Formula & Space group & Theory & Remark & Result \\
\hline
hexagonal KMgAs$_3$O$_9$ & P-6c2, hexagonal & ML-r²SCAN & - & highest longitudinal piezoelectric charge constant d 0.4 pC/N \\
Sr6Ti5Si8Ge3 & P-4m2 & ML-r²SCAN & - & mean sound velocity v$_m$ 3.71 km/s \\
PdSe (110)/SrTiO$_3$ (100) junction & - & ML-r²SCAN+rVV10 & - & interface dipole Δ 0.49 eV \\
ErIr4B & P6/mmm & ML-r²SCAN & - & minimum unscreened plasma energy over polarizations 3.18 eV \\
monoclinic Ga$_6$CuAg$_2$ & C2, monoclinic & ML-r²SCAN & - & ε$_2$ at 633 nm 30.3 \\
Ba2SrZn6 & P6/mmm & ML-r²SCAN & - & hyperbolic bandwidth 0.000 eV \\
bcc W (110)/NdCd (111) junction & - & ML-r²SCAN+rVV10 & - & contact potential difference 1.85 eV \\
BeO$_2$H$_2$ (001) contacted by Ag (110) & - & ML-r²SCAN+rVV10 with HSE06 band edges & this method failed a lab check & p-type Schottky barrier 5.35 eV \\